Machine-learning estimates, not calculations

1. α-quartz GeO<sub>2</sub> (P3<sub>1</sub>21), W<sub>Ge</sub>–Cl<sub>O</sub> complex: ML-HSE06 hybrid DFT (remark: shallow levels aren't counted) E(0/+) - E<sub>VBM</sub> 5.03 eV
2. monoclinic HfO<sub>2</sub>, pair made of a vanadium interstitial and nitrogen on the oxygen site: ML-HSE06 hybrid DFT (remark: shallow levels aren't counted) E(6+/7+) - E<sub>VBM</sub> 0.58 eV